1. amorphous Zr91Ta9 oxide: ML-r2SCAN+rVV10 (remark: a learned potential made the glass) per-atom formation energy -3.61 eV/atom